ML estimates for real and hypothetical materials (not simulated directly).

monoclinic VPW₂Se₄S₄ (C2/m) by ML-r²SCAN+rVV10 → zero point energy 44.6 meV/atom
hexagonal MnNb₃S₆ (P6₃22) by ML-r2SCAN meta-GGA → zero point energy 46.9 meV/atom
triclinic RbC₄O₃N₂H₄I (P1̄) by ML-r2SCAN meta-GGA → zero point energy 169 meV/atom
orthorhombic NiGe₄ (Pmm2) by ML-r2SCAN meta-GGA → zero point energy 30.1 meV/atom
orthorhombic CuAl₃P₂S₂ (C222) by ML-r2SCAN meta-GGA → zero point energy 52.6 meV/atom
monoclinic Fe₄CrMoO₈ (C2/m) by ML-r²SCAN+U → zero point energy 67.3 meV/atom
triclinic Ca₃Mg₃Bi₂P₂ (P1̄) by ML-r²SCAN+rVV10 → zero point energy 32.8 meV/atom
orthorhombic MnMoO₅ (Iba2) by ML-r²SCAN+U+rVV10 → zero point energy 77 meV/atom
rhombohedral ScYF₆ (R3̄) by ML-r2SCAN meta-GGA → zero point energy 48.0 meV/atom
Te2O (P21) by ML-r²SCAN+rVV10 → zero point energy 34.7 meV/atom
C2PdO4 (P4/ncc) by ML-r2SCAN meta-GGA → zero point energy 114 meV/atom
monoclinic CrNb₂Mo₂O₁₄ (Cm) by ML-r2SCAN meta-GGA → zero point energy 73.6 meV/atom